ML estimates for materials that may not exist

amorphous Si46Mg34Ge12Ti8 oxide / an ML model of a learned potential / mass density (ρ): 2.73 g/cm^3
a-Ge33Se67 / an ML model of a learned potential / mass density (ρ): 3.93 g/cm^3
amorphous As43Te57 / an ML model of a learned potential / mass density (ρ): 5.42 g/cm^3
a-Ge21Si6Se73 / an ML model of a learned potential / mass density (ρ): 3.72 g/cm^3